Predictions of a model fitted to DFT for known or invented materials (not simulated directly):

With ML-r²SCAN+rVV10 with HSE06 band edges, we obtain for interstitial H (H_i) in rhombohedral InCdAsS (#160) (remark: further charges may be stable) a (0/+1) charge transition level above the VBM of 0.91 eV. Calculations on a C atom occupying an O lattice site (C_O) in monoclinic Sr2SiO4 (#14) with ML-r²SCAN with HSE06 band edges (remark: further charges may be stable) yield a (−1/0) charge transition level above the VBM of 3.59 eV. Calculations on tetragonal CuAl2(110) covered by hexagonal WC(11-20) with ML-r²SCAN+rVV10 (remark: this method failed a lab check) yield a work per unit area to separate the interface into two free surfaces of 3.67 J/m2. Calculations on cubic SnFe4Sc (#216) with ML-r2SCAN meta-GGA yield a bulk resistivity at room temperature of 52 μΩ cm. Calculations on a-La2O3-ZrO2-HfO2-TiO2 (molar ratio 31.6:38.2:18.4:11.8) with ML-r²SCAN+rVV10 (remark: a learned potential made the glass) yield a density of 6.28 g/cm3. With ML-r2SCAN meta-GGA, we obtain for Ge in the Pd matrix (T = 500 K) an intergranular segregation free energy of -0.61 eV. With ML-r2SCAN meta-GGA, we obtain for monoclinic HoLaS3 (#11) a clamped-ion dielectric permittivity ε(∞) of 6.62. With ML-r2SCAN meta-GGA, we obtain for the (112) face of monoclinic Pd7Tb3As4 (#12) an electron work function of 4.23 eV. With ML-r2SCAN meta-GGA, we obtain for tetragonal Zn3Ag (#123) a bulk resistivity at room temperature of 5.8 μΩ cm. With ML-r²SCAN+rVV10, we obtain for BL Ca5P2Se4 (remark: this method failed a lab check) an energy per unit area required to separate the layers of 0.314 J/m2. With an ML model of a dielectric-dependent hybrid + spin-orbit coupling, we obtain for the β-In0.5Al0.5GaO3/β-Ga1.5Al0.5O3 interface (substrate: β-Sc2O3(−201)) (remark: this method failed a lab check) a VBO (β-Al0.5In0.5GaO3 relative to β-Al0.5Ga1.5O3) of 0.36 eV. With ML-r²SCAN, quasi-harmonic to first order, we obtain for orthorhombic Re8WC (#31) a direction-averaged linear expansion coefficient α_L(300 K) computed with the r2SCAN functional of 5.2 ppm/K. With ML-r²SCAN+rVV10, we obtain for orthorhombic Zn2CsSe3 (#71) a formation energy of -0.86 eV/atom. With ML-RPBE, we obtain for the (0001) face of rhombohedral Cd2Ta3Ti4B12 (#166) a RPBE-calculated oxygen adsorption energy ΔE_O* of 1.49 eV. Calculations on monoclinic Cu4Al2LaSr2 (#12) with ML-r²SCAN+rVV10 yield a plasma frequency of 3.33 eV. With ML-r2SCAN meta-GGA, we obtain for orthorhombic Nb10Hf5Si3C4S2 (#65) a bulk modulus K of 195 GPa.